# ML estimates

Compound & Symmetry & Method & Plasma frequency [eV] \\
\hline
Na2CuAl2 & P2/m & ML-r2SCAN meta-GGA & 4.51 \\
Ta4Mn4AlAg2Pd2 & C2 & ML-r2SCAN meta-GGA & 1.98 \\